Estimated by a model fitted to DFT

OsP2 (010) grown on MgSiAs2 (100) by surrogate r2SCAN+rVV10 → work of separation 1.77 J m⁻²
SrPd2 (100) grown on Si3Ge (210) [diamond structure (310)] by surrogate r2SCAN+rVV10 (remark: this method failed a lab check: work of separation) → work of separation 2.81 J m⁻²